Estimates, from a fitted model

compound | ML-estimated bandgap [eV]
Cs3NaHf2S6, 2.70
CsBaAsO4, 5.32
Gd2VCoO6, 1.02
Sr3Mn2O7, 1.39
K2RuO3, 0.68
Si12BH5O28, 7.81
SiGeS4 (I-4), 3.55
potassium auride, 1.78
KCaB5O9, 4.85
Rb2NaYbO3, 3.57
Ba0.99Sr0.01Y2NiO5, 2.29
GdHSe1.6S0.4O8, 5.34
Y0.03Bi0.97PO4 (I41/amd), 4.22
Cu0.99V0.01O, 1.52
HgCd3S4 (P63mc), 1.83
KCuGeSe3, 1.52
Al2.47Ga0.53Si0.001N3, 5.38
Cd0.6Mn0.4Se, 2.22
Ga3.2Al0.8SnS7, 3.10
Rb2TeI2Br4, 1.67
K0.7Na2.3SiTe3, 2.41
LaAs0.25P0.75O4, 6.74
SnH6C2Se, 3.32
Ge0.334Sn0.6484Se, 0.93
rubidium triiodide, 1.69
Rb2AgTa0.02P0.98S4, 2.63
AsLi0.8MgO4Rb0.2, 5.54
Te0.08Ir0.67S1.92, 1.42
Nd10Te14O, 1.11
CuOS4·H2S, 2.01
YBi2FO4 (P4/mmm), 2.65
KCl0.75Br0.25O3, 6.68